Output of a DFT surrogate for real and hypothetical materials.

When Zr2TiRu3 (I4/mmm) is calculated with ML-r²SCAN, the ħω_p is 4.32 eV.
When the interface of In0.0625Al0.125Ga0.8125As with Ga0.1875Al0.8125P, coherently strained to (110)-oriented GaP is calculated with ML-HSE06+SOC (remark: this method failed a lab check), the valence band offset ΔEv (positive if lower in Al0.8125Ga0.1875P) is 1.23 eV.
We ran ML-r²SCAN on a solid solution of sulfur in cobalt at a temperature of 400 K and found that its ΔG_seg (bulk → GB) is -1.11 eV.
We ran ML-r²SCANh on erbium aluminum garnet (Er3Al5O12) and found that its static k value is 11.0.
When amorphous Si45Fe30Ti16Sr9 oxynitride with 30% N is calculated with ML-r²SCAN+rVV10 (remark: a learned potential made the glass), the per-atom formation energy is -2.27 eV atom⁻¹.
We ran an ML model of the study of adsorption in HSE06 (starting from r²SCAN's structures) on the (10-10) surface of ArNd6Si2Ag2Se16 (P63) and found that its HSE06 ΔE_ads(H) is 0.10 eV.
When C8H18BrKP2O4 (R3) is calculated with ML-r²SCAN+rVV10, the K0 is 12.4 GPa.
We ran ML-r²SCAN on the CeTiO4(100) surface (I41/amd) and found that its IP is 7.34 eV.
When amorphous Ta59Zn21K20 oxide is calculated with ML-r²SCAN (remark: a learned potential made the glass), the static relative permittivity εr is 15.5.
We ran an ML model of the study of adsorption in HSE06+D4 (starting from r²SCAN's structures) on the Zr3SiC2(10-11) surface (P63/mmc) and found that its energy change on oxygen adsorption using the HSE06 hybrid functional with Grimme's D4 dispersion is -2.64 eV.
We ran ML-r²SCAN with HSE06 band edges on GaAs (100) with a ZrPd3 overlayer (remark: this method failed a lab check) and found that its Ec − EF at the interface is 0.64 eV.
When CaB2O2(OH)4 (Pca21) is calculated with ML-r²SCAN, the electronic part of the relative permittivity (εel) is 2.61.
When Sr2MgBiSb (I-4) is calculated with ML-r²SCAN+rVV10 (remark: without LO-TO splitting), the ω_max(Γ) is 228 cm^-1.
We ran ML-r²SCAN+rVV10 on melt-quenched amorphous (CaO)0.907(Nb2O5)0.093 (remark: a learned potential made the glass) and found that its density (d) is 3.37 g/cc.
We ran ML-r²SCAN with HSE06's shift on melt-quenched amorphous (Ta2O5)0.504(TiO2)0.347(Nb2O5)0.149 (remark: a learned potential made the glass; this method failed a lab check) and found that its estimated Tauc bandgap Eg is 4.32 eV.
When MgZnTe2 (Pmn21) is calculated with ML-HSE06, the estimated band-gap energy is 2.64 eV.